Within ML-r²SCAN, Ca3Pd7Sn4 (C2/m) is found to have an imaginary part of the dielectric function at 633 nm of 14.

Within ML-r²SCAN + SOC, C3H5F5O2S (P21/c) is found to have a magnitude of the conduction-band spin splitting of 0 meV.